MgGa$_{2}$ThN$_{4}$ in Pmn2$_{1}$, No. 31 by ML-HSE06 hybrid DFT -> predicted band gap E$_{g}$ 3.09 eV
rhenium in aluminum at 900 K by ML-r2SCAN meta-GGA -> grain-boundary segregation free energy ΔG$_{seg}$ -0.29 eV
La3Ta2Ti4Ga12 in P-3m1 by ML-r2SCAN meta-GGA -> G-modulus 66 GPa
YAu$_{2}$Zn$_{4}$ in Cmmm, No. 65, (131)-oriented surface by ML-r2SCAN meta-GGA -> surface formation energy 1.04 J m⁻²
SrLa$_{2}$Sn$_{2}$Ge$_{3}$Sb$_{4}$ in C2/m, No. 12, (131)-oriented surface by ML-r2SCAN meta-GGA -> workfunction 3.89 eV
In0.3125Ga0.6875As0.25Sb0.75/InAs0.8125Sb0.1875 on In0.75Ga0.25As(001) by ML-HSE06 with spin–orbit coupling (remark: this method failed a lab check) -> barrier height for holes going from In$_{0.3125}$Ga$_{0.6875}$As$_{0.25}$Sb$_{0.75}$ to InAs$_{0.8125}$Sb$_{0.1875}$ 0.33 eV
bilayer MgBr2 by ML-r²SCAN+rVV10 (remark: this method failed a lab check) -> interlayer separation energy 0.175 J m⁻²
BaBeS$_{2}$ in Cmce, No. 64, (021)-oriented surface by ML-r2SCAN meta-GGA -> surface formation energy 0.47 J m⁻²
Al$_{3}$ReN$_{3}$ in C222, No. 21 by ML-r2SCAN meta-GGA -> predicted band gap E$_{g}$ 0.00 eV
Ba$_{12}$Cl$_{5}$F$_{19}$ in P$\bar{6}$2m, No. 189 by ML-r2SCAN meta-GGA -> formation energy -3.87 eV/atom
WMoS4 in Cmm2, Ni on W's site by ML-r²SCAN+rVV10 with HSE06 band edges (remark: further charges may be stable) -> (+1/0) level relative to the valence band maximum 0.10 eV
Ba0.5Sr0.5HfO3/Ba0.5Sr0.5Zr0.75Sn0.25O3 on La0.5Bi0.5In0.5Y0.5O3(001) by an ML model of a dielectric-dependent hybrid with spin–orbit coupling (remark: this method failed a lab check) -> barrier height for holes going from Ba$_{0.5}$Sr$_{0.5}$HfO$_{3}$ to Ba$_{0.5}$Sr$_{0.5}$Zr$_{0.75}$Sn$_{0.25}$O$_{3}$ 0.04 eV
Cr$_{6}$Fe$_{5}$ in C2/m, No. 12 by ML-r2SCAN meta-GGA -> plasma energy 2.30 eV
Ga$_{6}$Se$_{7}$ in P2$_{1}$/m, No. 11, temperature: 300 by ML-r2SCAN meta-GGA -> average lattice thermal conductivity κ$_{L}$ at room temperature without isotope scattering (Boltzmann transport equation, r2SCAN) 0.77 W/(m·K)
La$_{2}$CuInSe$_{4}$ in Cmcm, No. 63 by ML-r²SCAN+rVV10 -> effective hole mass 0.95 m_e
Zr6PdO in R-3 by ML-r2SCAN meta-GGA -> G-modulus 49 GPa